Rough figures, taken from calculations and perturbed at random.

For S in a void of the film (site 1, with 1 Ti, 3 Ge and 2 Si as neighbours) at a contact of amorphous Ti0.50(Si,Ge)0.50 on Si0.5Ge0.5, sample 3, the segregation energy relative to the bulk at the approximate r2SCAN (Ansatz, on VASP's structure, k points: 4) level of theory is about -2.38 eV.
For silver containing dissolved scandium at 550 kelvin, the approximate r2SCAN intergranular segregation free energy is -0.14 eV.
This section concerns SrFI on BiI3, whose conduction band offset ΔE_c (positive if lower in BiI3) in approximate r2SCAN+rVV10 with HSE06 band edges is 2.72 eV.
Our approximate HSE06 estimate of the migration energy (E_m) for three-dimensional transport for Fe_i migration in bixbyite Y2O3 (q = +3, unpaired electrons: 5) is about 1.46 eV.
Property: electron Schottky barrier; system: P-421c Pd4Se(001) on a Fm-3m BaSe(100) substrate (remark: this method failed a lab check: a barrier's change between two metals on one substrate); approximate r2SCAN+rVV10 with HSE06 band edges value: about 0.32 eV.
The electron Schottky barrier for Ag/4H-SiC(000-1) (remark: this method failed its lab check), according to approximate r2SCAN with HSE06 band edges, is about 1.32 eV.
Next is the Mg–Cu complex (Mg_Al–Cu_i) in alpha-Al2O3 (remark: the host may rearrange around Mg_Al–Cu_i(-2); Mg_Al–Cu_i can rearrange into a lower defect), where approximate r2SCAN puts the metastable E(−1/−2) - E_VBM at about 6.26 eV.
The binding energy E_b for Fermi level at the valence band maximum (> 0 is attractive) obtained with approximate HSE06 for the N–N complex (N_P–N_P) in zinc-blende InP is -0.11 eV.
Question: For the Ga(010)/AlF3(11−20) (rhombohedral trifluoride type) interface, what is the electron Schottky barrier in approximate r2SCAN+rVV10 with HSE06 band edges? Answer: 3.0 eV.
With exchange and correlation described by approximate r2SCAN with HSE06 band edges, the electron Schottky barrier for RuGa/GaAs(110) (remark: this method failed its lab check) is about 1.04 eV.
With the approximate r2SCAN functional, the intergranular segregation free energy for molybdenum containing dissolved bismuth at 450 kelvin works out to -1.9 eV.
Evaluating the ΔSBH for electrons for Sn for Si in plane 2 (site 4, with 2 Ti and 4 Si as neighbours) at a contact of amorphous Ti0.50Si0.50 on Si, sample 9 with approximate r2SCAN (VASP, relaxed, force limit: 0.01, spin orbit: False) gives 0.04 eV.
With the approximate r2SCAN+rVV10 with HSE06 band edges functional, the conduction band offset ΔE_c (positive if lower in Ca2Si) for Fm-3m K2Te(111) on Pnma Ca2Si(100) works out to about -0.8 eV.
The segregation energy per defect for a Σ3(112) boundary in iridium with H occupying interstitial void 1 and Si substituting for Ir at the compressed site, according to approximate r2SCAN, is about -0.15 eV.
Approximate r2SCAN (VASP, on a learned potential's structure, cutoff ev: 450, mesh ang: 32) puts the segregation energy per defect for a Σ5(210) Cu GB with C_i at site 1 at -1.03 eV.
Method: approximate r2SCAN; property: upper limit of the migration energy for three-dimensional diffusion; structure: Li_i migration in monoclinic ZrO2 (q = +1); value: 2.4 eV.
The approximate HSE06 data give the E_rel (In site, InP interior, main interface site = 0) for interfacial Cd occupying Ga or In lattice sites in the In0.5Ga0.5As/InP(001) heterostructure (at a coverage of 1.43 × 10¹⁴ atoms cm⁻²) as 0.27 eV.
